Predictions of a model fitted to DFT

According to ML-r2SCAN+rVV10 with HSE06 band edges, the Al4CO4 (110)/BaCl2 (001) heterojunction has a VBO (Al4CO4 − BaCl2) of 1.0 eV.

At the ML-r2SCAN+rVV10 with HSE06 band edges level, P-3m1 CaCd2P2(10-11) on P21/c HfO2(10-1) shows a VBO (CaCd2P2 − HfO2) of 3.2 eV.